Machine-learning estimates, not calculations

formula	method	remark	interfacial work of separation [J/m^2]
VB2(10-11)/Sc5Ge3(10-10)	surrogate r2SCAN+rVV10	-	3.6
Fm-3m LaS(100) on P-6m2 MoP(10-10)	surrogate r2SCAN+rVV10	-	2.35
P63/mcm Y5Ge3(10-10) on I41/amd Sn(110)	surrogate r2SCAN+rVV10	-	2.16
NbSe2(0001)/AuI(001)	surrogate r2SCAN+rVV10	this method failed a lab check: work of separation	0.27
SnO2(100)/GaBO3(10-11)	surrogate r2SCAN+rVV10	-	1.07
Ti(0001)/hexagonal ZnS(0001)A [4H polytype]	surrogate r2SCAN+rVV10	this method failed a lab check: work of separation	2.53
Fm-3m ScSe(100) on Pm-3m MgAu(111)	surrogate r2SCAN+rVV10	-	1.24
YB2(10-10)/TaS3(10-1)	surrogate r2SCAN+rVV10	-	2.75
Au(001) bonded to B-terminated rhenium diboride-structured ReB2(0001)	surrogate r2SCAN+rVV10	this method has passed no lab check, and failed one on pairs that react	1.78
AuZn(111)/Pd20Te7(11-20)	surrogate r2SCAN+rVV10	-	2.46
Pnma CsPbBr3(010) on Amm2 KNbO3(100)	surrogate r2SCAN+rVV10	-	0.56
TiSi2(111) [Fddd]/Pd(100)	surrogate r2SCAN+rVV10	-	4.38
tetragonal ZrO2(001)/LiH(100)	surrogate r2SCAN+rVV10	-	0.64
Pca21 HfO2(110) on Ia-3 Dy2O3(110)	surrogate r2SCAN+rVV10	-	3.28
CaCl2(100)/CaGa2As2(10-14)	surrogate r2SCAN+rVV10	-	0.51
AlAs(110)/SnF4(001)	surrogate r2SCAN+rVV10	-	0.88